Formula	Functional	Result
Pbcn V2C(010) on P63/mmc Ru(10-10), fit 4	ML-r2SCAN+rVV10	work function difference (V2C minus Ru) -1.20 eV
film of Na(110) on Dy(0001), lattice match 3	ML-r2SCAN+rVV10	work function difference (Na minus Dy) -0.47 eV
film of Ru2Si(010) on CoAl(110)	ML-r2SCAN+rVV10	work function difference (Ru2Si minus CoAl) -0.14 eV
R-3m Sb(0001) on Fm-3m Ni(111)	ML-r2SCAN+rVV10	work function difference (Sb minus Ni) -0.80 eV
P6/mmm LaGa2(0001) on Fm-3m LaS(100)	ML-r2SCAN+rVV10	work function difference (LaGa2 minus LaS) 2.38 eV
film of PtCoO2(01-12) on InTe(111)	ML-r2SCAN+rVV10	work function difference (PtCoO2 minus InTe) 0.94 eV
film of V3Si(100) on V3Sn(100)	ML-r2SCAN+rVV10	work function difference (V3Si minus V3Sn) 0.20 eV
film of Y2C(0001) on Mo(110)	ML-r2SCAN+rVV10	work function difference (Y2C minus Mo) -0.70 eV